| compound | symmetry | theory | result |
|---|---|---|---|
| MgZnPdF6 | P-31c | ML-r2SCAN | effective hole mass 13.7 m₀ |
| Pa2V3Ga3GeO18 | Cmcm | ML-r²SCAN+rVV10, averaged at 300 K | average effective mass of holes 11.3 m₀ |
| CoTi3O6 | Cmmm | ML-r²SCAN+U | effective hole mass 4.8 m₀ |
| Be2Ge3O8 | I4_1/a | ML-r2SCAN | effective hole mass 5.2 m₀ |
| FrLiRh2S4 | Pm | ML-r2SCAN | effective hole mass 2.50 m₀ |
| Fe3ScO6 | C2/c | ML-r²SCAN+U | effective hole mass 2.83 m₀ |
| Li2YSbTe4 | P-42m | ML-r²SCAN+rVV10 | effective hole mass 0.299 m₀ |
| Ba2SrF6 | P-3m1 | ML-r2SCAN | effective hole mass 5.5 m₀ |
| Ag2CoSiSe4 | I-42m | ML-r2SCAN | effective hole mass 1.27 m₀ |
| TlLaTe2 | R-3m | ML-r²SCAN+rVV10 | effective hole mass 0.277 m₀ |
| C18H28I4O2Se2Si | P-1 | ML-r²SCAN+rVV10 | effective hole mass 5.6 m₀ |
| La3PtAl5O14 | Amm2 | ML-r2SCAN | effective hole mass 3.8 m₀ |
| K4NaH5 | R-3m | ML-r2SCAN | effective hole mass 3.13 m₀ |
| C21H19N3O4 | P1 | ML-r²SCAN+rVV10 | effective hole mass 10.9 m₀ |
| Y2(HVO3)3·H2O | C2/c | ML-r2SCAN | effective hole mass 15.0 m₀ |
| Bi2B4C3O3 | P-1 | ML-r²SCAN+U | effective hole mass 0.50 m₀ |
| Hg10H11BrO3 | Cc | ML-r²SCAN+rVV10 | effective hole mass 1.28 m₀ |
| PbBiAlS4 | P2_1 | ML-r²SCAN+rVV10 | effective hole mass 1.31 m₀ |
| Ba6Sb2PI3 | C2/m | ML-r²SCAN+rVV10 | effective hole mass 2.48 m₀ |
| C4H18RaF2O8 | C2/c | ML-r²SCAN+rVV10 | effective hole mass 14.5 m₀ |
| Y3GaO6 | Cmc2_1 | ML-r²SCAN+rVV10, without spin-orbit coupling, averaged at 300 K, over all directions | average effective mass of holes 2.25 m₀ |
| trilithium vanadate | P2_12_12_1 | ML-r²SCAN+U | effective hole mass 9.3 m₀ |
| CaBi4O7 | Cm | ML-r²SCAN+rVV10 | effective hole mass 2.27 m₀ |
| Na2H2Se | C2/c | ML-r²SCAN+rVV10 | effective hole mass 2.64 m₀ |